Surrogate-model predictions

F-43m CuCl(110) with a Pnma PtGe(101) overlayer was studied in ML-estimated r2SCAN+rVV10 (remark: this method failed a lab check: work of separation), where its work of separation (WoS) equals 1 J/m².
Within ML-estimated r2SCAN+rVV10, Fm-3m Th(100) on Pca21 HfO2(100) (remark: this method failed a lab check: work of separation) is found to have a work of separation (WoS) of 2.2 J/m².
Pm-3m LaZn(111) with a Ccce AuSn4(010) overlayer was studied in ML-estimated r2SCAN+rVV10, where its work of separation (WoS) equals 2.3 J/m².
P-3m1 Ag2F(10-10) with a P4/mmm PdHg(101) overlayer was studied in ML-estimated r2SCAN+rVV10, where its work of separation (WoS) equals 1.4 J/m².
Within ML-estimated r2SCAN+rVV10, Pnma YF3(101) with a P6/mmm YSi2(11-20) overlayer (remark: this method failed a lab check: work of separation) is found to have a work of separation (WoS) of 0.6 J/m².
Fm-3m Rh(110) with an I4/mmm SrGa4(101) overlayer was studied in ML-estimated r2SCAN+rVV10, where its work of separation (WoS) equals 3.8 J/m².
R-3 CaPtF6(11-20) with a P-6m2 NbN(10-10) overlayer was studied in ML-estimated r2SCAN+rVV10 (remark: this method failed a lab check: work of separation), where its work of separation (WoS) equals 1.1 J/m².
I-42d AgAlTe2(101) with a P63/mmc Co(10-10) overlayer was studied in ML-estimated r2SCAN+rVV10 (remark: this method failed a lab check: work of separation), where its work of separation (WoS) equals 1.7 J/m².
Be(0001) on SiC(110) (zinc blende structure) was studied in ML-estimated r2SCAN+rVV10 (remark: this method failed its lab check), where its interfacial cleavage energy equals 2.7 J/m².
Pm-3m Ba3SnO(111) with a Cmcm LaRh(010) overlayer was studied in ML-estimated r2SCAN+rVV10, where its work of separation (WoS) equals 1.1 J/m².
Within ML-estimated r2SCAN+rVV10, Im-3m Nb(110) on Pmc21 ScAlN2(110) [wurtzite (10-10)] (remark: this method failed a lab check: work of separation) is found to have a work of separation (WoS) of 2.5 J/m².
Within ML-estimated r2SCAN+rVV10, Ce(111) on PdSi(111) (MnP structure) (remark: this method has passed no lab check, and failed one on pairs that react) is found to have an interfacial cleavage energy of 2.9 J/m².
Within ML-estimated r2SCAN+rVV10, P4/mmm CoPt(100) with a Pnma PtSi(011) overlayer is found to have a work of separation (WoS) of 3.4 J/m².
Within ML-estimated r2SCAN+rVV10, Fm-3m PbS(111) with a P-3m1 Sb2Te(0001) overlayer (remark: this method failed a lab check: work of separation) is found to have a work of separation (WoS) of 0.3 J/m².
Pb(001) on Sc2Si2O7(110) (thortveitite structure) was studied in ML-estimated r2SCAN+rVV10 (remark: this method failed a lab check: a work of adhesion's change between two substrates), where its interfacial cleavage energy equals 0.3 J/m².
Within ML-estimated r2SCAN+rVV10, P213 PtAl(111) on P6/mmm YGa2(0001) is found to have a work of separation (WoS) of 4.1 J/m².